formula, symmetry, system, method, result
Cu₄Zn, C2/m, -, ML-r²SCAN, E_f -0.04 eV per atom
Y4Mn2GaPd, P1, (010) surface, ML-RPBE, DFT-RPBE adsorption energy E_ads of C 1.28 eV
CsRbPtTe₂, Imm2, -, ML-HSE06, predicted bandgap 1.64 eV
Ca₃HfZr₂N₆, P4/m, (100)-oriented surface, ML-r²SCAN, surface formation energy 1.12 J/m2